Learned estimates of DFT results for possibly hypothetical materials (not simulated directly):

Compound	Symmetry	Functional	Estimated band gap [eV]
Sr7Cu8GeO16	I4mm	ML-HSE06 hybrid DFT	1.2
Rb2NaCeF6	I4/m	ML-HSE06 hybrid DFT	4.1